Surrogate-model predictions

crystal, space group, system, method, remark, result
"In0.5Ga0.5As, with In and Ga in alternate (001) planes (the real alloy is mostly random)", -, nearest-neighbor pair of Si at an In site and P at an In site, ML-HSE06, -, binding energy at E_F = the valence band's top -0.46 eV
HfZrO4, Pc, "Ga on Hf's site next to In on Hf's site, an ordered alloy", ML-estimated HSE06, -, stabilization energy of the pair in Ga_Hf(0) + In_Hf(0) → Ga_Hf–In_Hf(0) 0.84 eV
HfO2, Pca21, substitutional La on the Hf sublattice beside a Fe_Hf substitution, ML-predicted HSE06, -, binding energy in the neutral charge state 0.72 eV
zinc-blende AlAs, F-43m, Ga on Al's site next to Mg on Al's site, ML-HSE06, -, binding energy for all-neutral constituents 0 eV
4H-SiC, P63mc, Al on Si's site next to Pt on C's site, ML-HSE06, shallow levels aren't counted, distance of the +3/+1 level below the conduction band 2.63 eV
monoclinic ZrO2, -, H_i interstitial beside a P_O substitution, ML-predicted HSE06, -, association energy for P_O(-1) + H_i(-1) → P_O–H_i(-2) 0.09 eV
zinc-blende BAs, -, Ti_B substitution paired with a N_i interstitial, ML-HSE06, shallow levels aren't counted, +1/0 level relative to the VBM 0.03 eV
hexagonal BN, -, Cu interstitial beside a C atom occupying a N site, ML-HSE06, shallow levels aren't counted, transition level above valence band (0/-2) 5.46 eV
HfSiO4, I41/amd, nearest-neighbour configuration of one Re atom in place of a host Hf atom and an extra H atom between lattice sites, ML-HSE06, -, stabilization energy of the pair in Re_Hf(-3) + H_i(-1) → Re_Hf–H_i(-4) -0.06 eV
Si, Fd-3m, "Sb atom at an interstitial site [-1], diamond-cubic", ML-predicted r2SCAN, -, migration enthalpy 0.84 eV
SnO2, P42/mnm, "Ta interstitial in charge state +2, rutile", ML-predicted r2SCAN, -, long-range migration barrier 1.2 eV
α-quartz SiO2, -, Be_i-Cr_i complex, ML-predicted HSE06, shallow levels aren't counted, transition level for +1/0 relative to the VBM 5.66 eV
zinc-blende GaAs, -, complex of Ta on the Ga sublattice and O on the As sublattice at nearest-neighbour separation, estimated HSE06, -, energy gain upon O_As(+1) + Ta_Ga(0) → O_As–Ta_Ga(+1) 1.14 eV
diamond-cubic Ge, -, C_Ge-Pt_Ge complex, ML-HSE06, shallow levels aren't counted, energy of the 0/-1 transition below the conduction band bottom 0.26 eV
CaF2, Fm-3m, "Ta atom at an interstitial site in charge state +1, fluorite-type", estimated HSE06, -, migration enthalpy 1.96 eV
"crystalline InGaZnO4, with Ga and Zn ordered in rows", -, Re on Ga's site next to Sn on Ga's site, estimated HSE06, shallow levels aren't counted, transition level above valence band (+2/+1) 2.55 eV
zinc-blende ZnTe, -, single Zn vacancy as a nearest neighbour of interstitial O, estimated HSE06, shallow levels aren't counted, transition level for +1/0 relative to the VBM 0.07 eV
zinc-blende ZnS, -, complex of Al on the Zn site and a Li atom at an interstitial site, ML-predicted HSE06, shallow levels aren't counted, transition level above valence band (+2/0) 2.62 eV
BeO, P63mc, "sulfur migration by the interstitial mechanism, wurtzite, charge +2", ML-predicted r2SCAN, -, activation energy for migration 1.86 eV
quartz-type GeO2, -, nearest-neighbour pair of one Mg atom in place of a host Ge atom and the N_O substitutional defect, ML-HSE06, shallow levels aren't counted, transition level above valence band (-1/-2) 3.99 eV
YOF, -, "Sn_int^+4, rhombohedral", ML-predicted HSE06, -, migration barrier 2.57 eV
zinc-blende CdTe, -, F_i-H_i complex, estimated HSE06, -, binding energy (positive if they attract) (F_i(-1) + H_i(+1) → F_i–H_i(0)) 0.71 eV
La2O3, -, "Re_La + V_La complex in charge state -2, hexagonal", surrogate HSE06, -, migration barrier 2.57 eV
wurtzite AlN, P63mc, complex of tin at an aluminum site and a H_i interstitial, ML-estimated HSE06, -, energy gain upon Sn_Al(+1) + H_i(-1) → Sn_Al–H_i(0) 1.08 eV
alpha-GaN, -, K_i-N_i pair, ML-HSE06, -, binding energy for all-neutral constituents 1.79 eV
θ-Al2O3, -, Ga in place of one Al atom paired with a Mo atom occupying an Al site, surrogate HSE06, shallow levels aren't counted, thermodynamic charge transition level (+2/+1) from the valence band 1.96 eV
bulk 2H-WSe2, -, one Cd atom in place of a host W atom and an interstitial Mn atom side by side, estimated HSE06, -, binding energy for E_F pinned at the valence band's top 1.65 eV
cubic Y2O3, Ia-3, nearest-neighbour pair of an extra Fe atom between lattice sites and an interstitial Ni atom, ML-HSE06, -, binding energy (positive if they attract) (Fe_i(0) + Ni_i(0) → Fe_i–Ni_i(0)) 0.35 eV
rutile TiO2, -, complex of a Cl atom occupying an O site and a missing Ti atom, surrogate HSE06, -, fixed-charge binding energy (q = 0) 1.28 eV
ZnSe, F-43m, "mobile interstitial Hf, q = +4, zinc-blende", ML-r2SCAN, -, migration energy 1.65 eV
Si3N4, P63/m, "Nb migration by the interstitial mechanism, β-phase, charge 0", ML-predicted r2SCAN, -, activation energy for migration 0.87 eV
zinc-blende InP, -, "nearest-neighbor pair of an extra, interstitial potassium atom and a F_i interstitial", estimated HSE06, -, binding energy when E_F lies at mid-gap 0.58 eV